Machine-learning estimates, not calculations

At the ML-r2SCAN+rVV10 level, TiTc (111) [Pm-3m] deposited on NdSF (001) [P4/nmm] (remark: this method failed a lab check: work of separation) shows a work of separation of 2.14 J/m2.
At the ML-r2SCAN+rVV10 level, ThNi<sub>2</sub> (0001) [P6/mmm] deposited on SnSe (100) [Pnma] (remark: this method failed a lab check: work of separation) shows a work of separation of 1.94 J/m2.